Estimated by a model fitted to DFT

AlB2-type YSi<sub>2</sub>(10-11) on orthorhombic MoO<sub>3</sub>(100); ML-estimated r²SCAN+rVV10 (remark: this method failed a lab check: work of separation); ideal work of separation 1.6 J m-2